Read every value below as a machine-learned estimate of what the stated method would give, not as a calculation or measurement. Some random noise has been added.

Entry for the Sn(100)-on-B-ended aluminium diboride-type ScB2(11-21) interface carrying N impurities at 2.9e14 cm⁻² (remark: this method has passed no lab check, and failed one on pairs that react): ML-estimated r2SCAN+rVV10 work of adhesion (energy per area to part the interface into relaxed surfaces, leaving the impurity where the energy is lower) = 1.7 J/m².
Question: For the Cu(001)/rock salt-type VN(110) stack with a sheet density of 4.2e14 C atoms per cm² between the layers (remark: this method has passed no lab check, and failed one on pairs that react), what is the work of adhesion (energy per area to part the interface into relaxed surfaces, leaving the impurity where the energy is lower) in ML-estimated r2SCAN+rVV10? Answer: 2.7 J/m².
Method: ML-estimated r2SCAN+rVV10; property: work of separation after relaxation; structure: Nb(110)/rock salt-type LiF(110) with Cl impurities at 3.0e14 cm⁻² between film and substrate (remark: this method failed a lab check: a work of adhesion's change between two substrates); value: about 0.4 J/m2.
Entry for an interface holding F impurities at 2.0e14 cm⁻² between W(110) and rock salt-type TiN(110) (remark: this method has passed no lab check, and failed one on pairs that react): ML-estimated r2SCAN+rVV10 work of adhesion (energy per area to part the interface into relaxed surfaces, leaving the impurity where the energy is lower) = 2.3 J/m2.
The interfacial work of separation (both surfaces relaxed, impurity retained by the one that binds it more strongly) that ML-estimated r2SCAN assigns to the TiAl(101)/HfO2(111) (baddeleyite structure) stack with 12.3 atoms of S per square nanometre between the layers (remark: not checked against measurements) is 0.0 J/m².
For reference, the ML-estimated r2SCAN relaxed work of separation for the In(101)/BaF2(111) (fluorite structure) interface with H at a dose of 6.1e14 cm^-2 (remark: not checked against measurements) is about 0.05 J/m2.
The predicted relaxed film-substrate work of separation for the Os(0001)/ZrO2-ended cubic perovskite-type BaZrO3(001) stack with 5.7e14 atoms/cm² of F between the layers (remark: not checked against measurements), using ML-estimated r2SCAN, is 0.80 J/m2.
Within the ML-estimated r2SCAN approximation, the interfacial work of separation (both surfaces relaxed, impurity retained by the one that binds it more strongly) for an interface holding C at an areal density of 4.0 nm^-2 between In(101) and Nb-ended 211 MAX-type Nb2AlC(0001) (remark: not checked against measurements) takes the value 1.9 J/m2.
The ML-estimated r2SCAN work of separation (relaxed separated slabs minus the joined interface, per unit area, with the impurity on its preferred side) for In(101) bonded to VC(110) (rock salt structure) with C impurities at 1.0e15 cm⁻² in between (remark: not checked against measurements) is 0.5 J/m2.
The interfacial work of separation for the Sn(100)/ZrSiO4(100) (zircon structure) interface with C impurities at 1.4e15 cm⁻² (remark: this method failed a lab check: a work of adhesion's change between two substrates), according to ML-estimated r2SCAN+rVV10, is 0.2 J/m2.
Note that the ML-estimated r2SCAN+rVV10 interfacial work of separation (both surfaces relaxed, impurity retained by the one that binds it more strongly) for the W(110)/HfC(001) (rock salt structure) junction incorporating a sheet density of 3.5e14 N atoms per cm² (remark: this method has passed no lab check, and failed one on pairs that react) is 3.3 J/m².
[ML-estimated r2SCAN] The interfacial work of separation for the Cu(001)/TiC(110) (rock salt structure) junction incorporating H at a dose of 7.6e14 cm^-2 (remark: not checked against measurements) is about 1.9 J/m2.
For the relaxed work of adhesion of Li2O(111) (antifluorite structure) coated with Rh(111), with 7.4e14 S atoms per square centimetre at the boundary (remark: this method failed a lab check: a work of adhesion's change between two substrates), ML-estimated r2SCAN+rVV10 yields about 0.7 J/m2.
The short answer is that the ML-estimated r2SCAN+rVV10 interfacial work of separation for the Au(111)/Nb-ended NbB2(0001) (aluminium diboride structure) boundary decorated with N at 1/4 monolayer coverage (remark: this method has passed no lab check, and failed one on pairs that react) is about 2.9 J/m2.
The value we adopt for the ML-estimated r2SCAN+rVV10 relaxed separation energy per unit area of CoAl(110) deposited over an amount of S equivalent to 0.17 ML on WSi-ended W5Si3-type W5Si3(110) (remark: this method has passed no lab check, and failed one on pairs that react) is 2.51 J/m2.
Turning to CuZn(110) on FeSi-type CoSi(110) with S at 9.2 atoms per nm² where the two meet (remark: this method has passed no lab check, and failed one on pairs that react), the ML-estimated r2SCAN+rVV10 impurity-modified work of separation amounts to about 1.4 J/m².
